Machine-learning estimates, not calculations

A nearest-neighbor pair of a K_i interstitial and a K atom at an interstitial site in diamond was studied in ML-predicted HSE06, where its binding energy with the Fermi level at the valence band's top equals -0.84 eV. H at an interstitial site paired with vanadium at an interstitial site in MgO was studied in ML-predicted HSE06, where its binding energy for (H_{i}–vanadium_{i})^{×} from H_{i}′ + vanadium_{i}^{•} (positive if bound) equals 1.47 eV.